Surrogate-model predictions

| Crystal | Space group | System | Method | Result |
|---|---|---|---|---|
| HfO2 | Pca21 | complex of the Y_Hf substitutional defect and the Te_O substitutional defect at nearest-neighbour separation | estimated HSE06 | complex binding energy with E_F at the host's own trapped hole's level 1.31 eV |
| 2H-MoS2 | - | complex of a P atom occupying a Mo site and a H interstitial | ML-estimated HSE06 | pair binding energy (P_Mo(-1) + H_i(+1) → P_Mo–H_i(0)) 1.44 eV |
| bulk 2H-WS2 | - | tellurium in place of one sulfur atom next to a Ni_i interstitial | ML-predicted HSE06 | binding energy (positive if they attract) (Te_S(0) + Ni_i(+1) → Te_S–Ni_i(+1)) -0.05 eV |
| quartz (SiO2) | P3221 | Cu_i-O_i pair | estimated HSE06 | binding energy (positive if they attract) (Cu_i(+1) + O_i(-1) → Cu_i–O_i(0)) 2.44 eV |
| zinc-blende GaP | - | Li on Ga's site next to interstitial Mn | ML-HSE06 | binding energy associated with Li_Ga(-2) + Mn_i(0) → Li_Ga–Mn_i(-2) 0.51 eV |
| wurtzite AlN | - | substitutional C on the N sublattice next to In replacing an Al atom | ML-HSE06 | binding energy in the neutral charge state 0.36 eV |
| rhombohedral LaAlO3 | - | Ga on the Al sublattice with the Cd_La substitutional defect as its nearest neighbour | estimated HSE06 | binding energy (positive if they attract) (Cd_La(+1) + Ga_Al(0) → Cd_La–Ga_Al(+1)) 0.17 eV |
| HfZrO4 | Pc | Ta_Zr-Ti_Hf complex, an ordered alloy | estimated HSE06 | binding energy for all-neutral constituents 1.31 eV |